Neural-network predictions (not first-principles results).

At the ML-r²SCAN+rVV10 level, amorphous Si58La20Ca13Na9 oxide (remark: a learned potential made the glass) shows an elastic modulus (E) of 69 GPa.
According to ML-DFT (r2SCAN), Co57Zr23Ta3P17 metallic glass (remark: a learned potential made the glass; the modulus is about 15% above a fully relaxed glass's) has an elastic modulus (E) of 152 GPa.
According to ML-DFT (r2SCAN), Hf69Si7B5P19 metallic glass (remark: a learned potential made the glass; the modulus is about 15% above a fully relaxed glass's) has an elastic modulus (E) of 141 GPa.
At the ML-r²SCAN+rVV10 level, a-(GeO2)0.66(TiO2)0.34 (remark: a learned potential made the glass) shows an elastic modulus (E) of 58 GPa.
According to ML-DFT (r2SCAN), Ni61Ga7B32 metallic glass (remark: a learned potential made the glass; the modulus is about 15% above a fully relaxed glass's) has an elastic modulus (E) of 153 GPa.
According to ML-r²SCAN+rVV10, amorphous In82Sn15Ga3 oxide (remark: a learned potential made the glass) has an elastic modulus (E) of 112 GPa.
At the ML-r²SCAN+rVV10 level, a-As11Sb18Te71 (remark: a learned potential made the glass) shows an elastic modulus (E) of 20.4 GPa.
At the ML-r²SCAN+rVV10 level, amorphous Si65Ge29Co6 oxynitride with 45% N (remark: a learned potential made the glass) shows an elastic modulus (E) of 129 GPa.
According to ML-r²SCAN+rVV10, a-Nb31Te38Se31 (remark: a learned potential made the glass) has an elastic modulus (E) of 32.5 GPa.
At the ML-DFT (r2SCAN) level, amorphous Fe76Co18Hf6 (remark: a learned potential made the glass; the modulus is about 15% above a fully relaxed glass's) shows an elastic modulus (E) of 149 GPa.
According to ML-r²SCAN+rVV10, a-(SiO2)0.96(ZrO2)0.04 (remark: a learned potential made the glass) has an elastic modulus (E) of 67 GPa.
According to ML-r²SCAN+rVV10, a-(ZrO2)0.83(PbO)0.17 (remark: a learned potential made the glass) has an elastic modulus (E) of 109 GPa.
At the ML-r²SCAN+rVV10 level, a-(ZnO)0.47(SnO2)0.36(WO3)0.17 (remark: a learned potential made the glass) shows an elastic modulus (E) of 95 GPa.
At the ML-r²SCAN+rVV10 level, a-(TeO2)0.837(Bi2O3)0.163 (remark: a learned potential made the glass) shows an elastic modulus (E) of 41.8 GPa.
At the ML-r²SCAN+rVV10 level, amorphous Ge24Sb25Se51 (remark: a learned potential made the glass) shows an elastic modulus (E) of 23.5 GPa.
According to ML-r²SCAN+rVV10, amorphous Pb69Nb20Sc11 oxide (remark: a learned potential made the glass) has an elastic modulus (E) of 37.8 GPa.
According to ML-r²SCAN+rVV10, a-Ge3Sb5Te92 (remark: a learned potential made the glass) has an elastic modulus (E) of 19.4 GPa.
According to ML-DFT (r2SCAN), Zr60La17Nb14W9 metallic glass (remark: a learned potential made the glass; the modulus is about 15% above a fully relaxed glass's) has an elastic modulus (E) of 53 GPa.
According to ML-r²SCAN+rVV10, a-C31H29Si25N15 (2.154 g/cm3) (remark: a learned potential made the glass) has an elastic modulus (E) of 131 GPa.
At the ML-r²SCAN+rVV10 level, a-(TiO2)0.857(Sc2O3)0.143 (remark: a learned potential made the glass) shows an elastic modulus (E) of 128 GPa.
At the ML-r²SCAN+rVV10 level, a-(WO3)0.56(ZnO)0.31(GeO2)0.13 (remark: a learned potential made the glass) shows an elastic modulus (E) of 45.0 GPa.
At the ML-r²SCAN+rVV10 level, a-(CaO)0.339(Al2O3)0.17(GeO2)0.292(SiO2)0.199 (remark: a learned potential made the glass) shows an elastic modulus (E) of 80 GPa.
At the ML-r²SCAN+rVV10 level, a-(SiO2)0.515(Na2O)0.17(MgO)0.316 (remark: a learned potential made the glass) shows an elastic modulus (E) of 69 GPa.
According to ML-r²SCAN+rVV10, a-Hf0.37Al0.27B0.23Zr0.13O1.572N0.118 (remark: a learned potential made the glass) has an elastic modulus (E) of 132 GPa.